Neural-network predictions for possibly hypothetical materials (not simulated directly):

compound  symmetry  system  theory  E_vac − EF [eV]
ScRh  Pm-3m  (210) surface  ML-r2SCAN  3.52
Y2FeMn4Ge2  I4/mmm  (103) surface  ML-r2SCAN  3.64
GeRh2Si2(1 1 1)  P4/mbm  -  ML-PBEsol  4.69
Na2PdH2(1 1 6)  I4/mmm  -  ML-PBEsol  2.65
Au3Ge(3 3 2)  I4/mcm  -  ML-r2SCAN  4.83
PdCuC(10-12)  P-3  -  ML-r2SCAN  4.75
ThTiSi(1 0 0)  P4/nmm  -  ML-r2SCAN  3.38
SrPd2Ag2  Pnma  (302) surface  ML-r2SCAN  3.62
Sc3IrO(1 3 2)  Cmcm  -  ML-r2SCAN  3.37
Co6NiRu6Pt  Pmn21  (010) surface  ML-r2SCAN  4.84
BaCuGa2(1 3 0)  Cmcm  -  ML-r2SCAN  3.02
Ba2Ni2Sn(01-15)  R-3m  -  ML-r2SCAN+rVV10  2.80
CoAgGa2  Fm-3m  (110) surface  ML-r2SCAN  4.61
Y4GeSe2(0 1 2)  Cmcm  -  ML-r2SCAN  3.10
Cr2ReGe2(2 0 1)  P4/mbm  -  ML-r2SCAN  4.58
Ta3Al(1 3 1)  Cmcm  -  ML-r2SCAN  4.61